Approximate values: calculated results with some random noise added.

What does approximate HSE06 with spin–orbit coupling give for the ΔSBH for electrons of sample 3 of the Si0.5Ge0.5/amorphous Ni0.50(Si,Ge)0.50 junction with P in place of Si at site 1 of plane 4 (coordination shell: 4 Si)? -0.57 eV.
According to approximate r2SCAN with HSE06 band edges, the n-type barrier height for NiSb2 on SiGe(001) (remark: this method failed its lab check) equals 0.73 eV.
In approximate HSE06 with spin–orbit coupling, the conduction band offset Ec(GaAs) − Ec(ZnS0.6875Te0.3125) associated with the ZnTe0.3125S0.6875/GaAs heterojunction grown on GaAs(110) (remark: this method failed a lab check: barrier for electrons) is about 0.03 eV.
For the conduction band offset Ec(In0.875Ga0.125As0.3125P0.6875) − Ec(InAs) of InAs/In0.875Ga0.125As0.3125P0.6875 on InP(001), approximate HSE06 with spin–orbit coupling yields about 0.2 eV.
As for YB2 on GaN(10-10) (remark: this method failed its lab check), the n-type barrier height with approximate r2SCAN with HSE06 band edges comes out at 1.09 eV.
